Ag7Zr6F31 (space group R-3) by ML-PBE0 (remark: without LO-TO splitting) → highest zone-center phonon 588 cm⁻¹
orthorhombic TiSc<sub>2</sub>C<sub>3</sub> (space group #71) by ML-r2SCAN (remark: without LO-TO splitting) → highest zone-center phonon 867 cm⁻¹
gamma-Cu<sub>2</sub>V<sub>2</sub>O<sub>7</sub> by ML-r2SCAN (remark: without LO-TO splitting) → highest zone-center phonon 958 cm⁻¹
Ca2LaAl3HfSi2O14 (space group C2) by ML-HSE06 (remark: without LO-TO splitting) → highest zone-center phonon 1028 cm⁻¹
triclinic Na<sub>2</sub>YbP<sub>2</sub>O<sub>7</sub> (space group #2) by ML-r2SCAN (remark: without LO-TO splitting) → highest zone-center phonon 1154 cm⁻¹
orthorhombic CrCoRh (space group #63) by ML-r2SCAN (remark: without LO-TO splitting) → highest zone-center phonon 267 cm⁻¹
orthorhombic Zn<sub>2</sub>MnTiO<sub>5</sub> (space group #46) by ML-r2SCAN+U (remark: without LO-TO splitting) → highest zone-center phonon 700 cm⁻¹
rhombohedral Ba<sub>3</sub>SrMg<sub>2</sub>Te<sub>2</sub>O<sub>12</sub> (space group #160) by ML-r2SCAN (remark: without LO-TO splitting) → highest zone-center phonon 761 cm⁻¹
Li2Se2 (space group P63/mmc) by ML-r2SCAN+rVV10 (remark: without LO-TO splitting) → highest zone-center phonon 343 cm⁻¹
Cs2Li4Al3Tl3Se12 (space group P21/m) by ML-r2SCAN+rVV10 (remark: without LO-TO splitting) → highest zone-center phonon 460 cm⁻¹
rhombohedral RuAsSb (space group #146) by ML-r2SCAN (remark: without LO-TO splitting) → highest zone-center phonon 271 cm⁻¹
monoclinic Sr<sub>3</sub>Co<sub>4</sub>AsRhO<sub>12</sub> (space group #9) by ML-r2SCAN+U (remark: without LO-TO splitting) → highest zone-center phonon 761 cm⁻¹